Estimated by a model fitted to DFT

{"formula": "YCu5(10-10) on top of SiO2(100) (I-42d)", "xc": "ML-estimated r2SCAN+rVV10", "remark": "this method failed a lab check: work of separation", "work of separation [J/m^2]": 2.86}
{"formula": "SrMg2N2(0001) on top of tetragonal GeO2(110)", "xc": "ML-estimated r2SCAN+rVV10", "work of separation [J/m^2]": 1.57}
{"formula": "Ta3S2(010) on top of RbNdSe2(10-14)", "xc": "ML-estimated r2SCAN+rVV10", "remark": "this method failed a lab check: work of separation", "work of separation [J/m^2]": 0.39}
{"formula": "RuAl(110) on top of SiTe2(10-10)", "xc": "ML-estimated r2SCAN+rVV10", "work of separation [J/m^2]": 2.23}
{"formula": "P6/mmm SrPd5(0001) on P-31c Ti3O(10-10)", "xc": "ML-estimated r2SCAN+rVV10", "work of separation [J/m^2]": 4.59}
{"formula": "F-43m CdS(100) on R-3m CuRhO2(10-11)", "xc": "ML-estimated r2SCAN+rVV10", "work of separation [J/m^2]": 1.61}
{"formula": "PtCoO2(11-20) on top of SiO2(101) (I-42d)", "xc": "ML-estimated r2SCAN+rVV10", "remark": "this method failed a lab check: work of separation", "work of separation [J/m^2]": 2.1}
{"formula": "Co2MnGa(110) on top of HoHg(100)", "xc": "ML-estimated r2SCAN+rVV10", "work of separation [J/m^2]": 3.15}
{"formula": "La(001) on B-ended ScB2(0001) (aluminium diboride structure)", "xc": "ML-estimated r2SCAN+rVV10", "remark": "this method has passed no lab check, and failed one on pairs that react", "work of separation [J/m^2]": 4.42}
{"formula": "SnSb2Te4(0001) on top of tetragonal ZrO2(101)", "xc": "ML-estimated r2SCAN+rVV10", "work of separation [J/m^2]": 0.33}
{"formula": "PdCoO2(0001) on top of Zr5Al3C(0001)", "xc": "ML-estimated r2SCAN+rVV10", "work of separation [J/m^2]": 5.33}
{"formula": "LuN(100) on top of cubic GaN(110)", "xc": "ML-estimated r2SCAN+rVV10", "work of separation [J/m^2]": 1.14}
{"formula": "NaI(110) on top of CaBr2(100)", "xc": "ML-estimated r2SCAN+rVV10", "work of separation [J/m^2]": 0.36}
{"formula": "Fm-3m BaF2(110) on R-3m RbDyO2(10-14)", "xc": "ML-estimated r2SCAN+rVV10", "work of separation [J/m^2]": 0.59}
{"formula": "hexagonal NbN(10-12) on top of TiCoSb(100)", "xc": "ML-estimated r2SCAN+rVV10", "remark": "this method failed a lab check: work of separation", "work of separation [J/m^2]": 3.72}
{"formula": "TiGa3(112) on top of tetragonal YSi2(001)", "xc": "ML-estimated r2SCAN+rVV10", "work of separation [J/m^2]": 2.06}
{"formula": "P-6m2 ZrTe(10-10) on Fm-3m ThP(100)", "xc": "ML-estimated r2SCAN+rVV10", "work of separation [J/m^2]": 0.78}
{"formula": "VP(10-10) on top of ScNi2(100)", "xc": "ML-estimated r2SCAN+rVV10", "work of separation [J/m^2]": 3.31}
{"formula": "R-3m NaErS2(10-14) on Pnnm In4Se3(100)", "xc": "ML-estimated r2SCAN+rVV10", "work of separation [J/m^2]": 0.83}
{"formula": "Mo(100) on top of ZrPtGe(101)", "xc": "ML-estimated r2SCAN+rVV10", "work of separation [J/m^2]": 4.18}
{"formula": "P63/mmc Ti2AlN(10-10) on Pmmn RuB2(001)", "xc": "ML-estimated r2SCAN+rVV10", "work of separation [J/m^2]": 3.52}
{"formula": "AlO2H(100) on top of CsBr(100)", "xc": "ML-estimated r2SCAN+rVV10", "work of separation [J/m^2]": 0.37}
{"formula": "ThN(100) on top of Sr2Ru3O10(10-1)", "xc": "ML-estimated r2SCAN+rVV10", "work of separation [J/m^2]": 5.33}
{"formula": "cubic CdS(111)A on top of Li3P(0001)", "xc": "ML-estimated r2SCAN+rVV10", "work of separation [J/m^2]": 1.39}